# Learned estimates of DFT results

SbIn2Zr2 (R-3m) was studied in ML-r²SCAN, where its single-crystal elastic constant C13 equals 54 GPa.
CrCo3Ga2 (P-3m1) was studied in ML-r²SCAN, where its largest atomic magnetic moment equals 1.9 μB.